Surrogate-model predictions

ML-DFT (r2SCAN) predicts that amorphous SiO2/HfO2 with a mixed-oxide dipole layer (75% Pm, 25% Ga) (remark: a learned potential made the glass; this method failed a lab check; the HfO2 is largely crystalline) has a threshold shift of -0.436 V.
ML-DFT (r2SCAN) gives amorphous SiO2/HfO2 with an oxide layer of 50% Lu and 50% La (remark: a learned potential made the glass; this method failed a lab check; the HfO2 is largely crystalline) a threshold shift of -0.449 V.
ML-DFT (r2SCAN) predicts that amorphous SiO2/HfO2 with a mixed-oxide dipole layer (50% Ag, 50% Mo) (remark: a learned potential made the glass; this method failed a lab check; the HfO2 is largely crystalline) has a threshold shift of -0.678 V.
ML-DFT (r2SCAN) gives amorphous SiO2/HfO2 with an oxide layer of 75% Ge and 25% Mo (remark: a learned potential made the glass; this method failed a lab check; the HfO2 is largely crystalline) a threshold shift of -0.145 V.
ML-DFT (r2SCAN) predicts that amorphous SiO2/HfO2 with a mixed-oxide dipole layer (50% Gd, 50% In) (remark: a learned potential made the glass; this method failed a lab check; the HfO2 is largely crystalline) has a threshold shift of -0.289 V.
ML-DFT (r2SCAN) gives amorphous SiO2/HfO2 with a mixed-oxide dipole layer (75% Sn, 25% Ta) (remark: a learned potential made the glass; this method failed a lab check; the HfO2 is largely crystalline) a threshold shift of -0.092 V.
ML-DFT (r2SCAN) gives SmO_x-inserted amorphous SiO2/HfO2 (remark: a learned potential made the glass; this method failed a lab check; the HfO2 is largely crystalline) a threshold shift of -0.492 V.
ML-DFT (r2SCAN) predicts that the a-SiO2/a-HfO2 interface with AgO_x interlayer (Ag dose 10.9×10¹⁴ cm⁻²) (remark: a learned potential made the glass; this method failed a lab check; the HfO2 is largely crystalline) has a threshold shift of -0.945 V.